A fitted model's guesses for possibly hypothetical materials (not first-principles results).

When CrSc<sub>6</sub>Al<sub>2</sub>N<sub>9</sub> in No. 148 is calculated with ML-HSE06, the rigidity modulus is 177 GPa.
We ran ML-r2SCAN on a (11-3)-oriented NiZnHfO<sub>4</sub> surface in No. 11 and found that its E<sub>vac</sub> − E<sub>VBM</sub> is 5.6 eV.
We ran ML-r2SCAN+rVV10 on Ge3In in P63/mmc and found that its predicted band gap is 0.0 eV.
When a neutral vacant O site in Pa<sub>2</sub>O<sub>5</sub> in No. 15 (O-rich) is calculated with ML-r2SCAN, the defect formation enthalpy ΔH<sub>f</sub> is 5.6 eV.
We ran ML-r2SCAN+U and HSE06 on VSc<sub>2</sub>MgO<sub>6</sub> in No. 1 and found that its high-frequency dielectric constant is 4.3.
When Al replacing Ge in Ba<sub>3</sub>Si<sub>2</sub>GeSb<sub>2</sub>O<sub>8</sub> in No. 62 (in the growth that favours it most) is calculated with ML-r2SCAN with HSE06 band edges (remark: further charges may be stable), the formation energy ΔE<sub>f</sub> with the Fermi level at the center of the bandgap is 2.3 eV.
When Co replacing Cd in ordered CdTe<sub>0.5</sub>Se<sub>0.5</sub> in No. 115 (in the growth that favours it most) is calculated with ML-r2SCAN+rVV10 with HSE06 band edges (remark: further charges may be stable), the formation energy ΔE<sub>f</sub> with the Fermi level at the center of the bandgap is 0.4 eV.
We ran ML-r2SCAN on the MgIr<sub>2</sub>/Ge(100) interface and found that its interfacial energy γ is 0.4 J m⁻².
We ran ML-r2SCAN on a (11-22)-oriented Mo<sub>3</sub>GeB<sub>4</sub> surface in No. 187 and found that its sulfur adsorption energy calculated with the r²SCAN functional is -1.9 eV.
We ran ML-r2SCAN+rVV10 with HSE06 band edges on Al(111) on TiO2-ended SrTiO3(001) (cubic perovskite structure) and found that its n-SBH is 0.1 eV.
We ran ML-r2SCAN on a (201)-oriented NiBi<sub>2</sub>SiS<sub>6</sub> surface in No. 62 and found that its E<sub>vac</sub> − E<sub>VBM</sub> is 5.5 eV.
When AgPTeS<sub>6</sub> in No. 4 is calculated with ML-r2SCAN, the average LTC at 300 K excluding isotope scattering, from r2SCAN Boltzmann transport calculations is 0.6 W m-1 K-1.
When a (118)-oriented Bi<sub>2</sub>ZnCa surface in No. 139 is calculated with ML-PBEsol, the work function is 3.8 eV.
When Si<sub>22.5</sub>Al<sub>6.8</sub>B<sub>5</sub>Zn<sub>1.4</sub>O<sub>64.2</sub> glass is calculated with ML-r2SCAN+rVV10 (remark: a learned potential made the glass), the mass density is 2.3 g/cm^3.
We ran ML-rev-vdW-DF2 on NaPO<sub>2</sub> in No. 9 and found that its ΔE<sub>f</sub> is -1.9 eV per atom.
When La4Sb2AsS in P2/m is calculated with ML-r2SCAN+rVV10, the predicted band gap is 0.0 eV.